# Predictions of a model fitted to DFT for real and hypothetical materials (not simulated directly)

With ML-HSE06, we obtain for CsTlTe2 (2 2 -1) [C2/c] (from the bulk band edges) an ionization potential of 4.9 eV.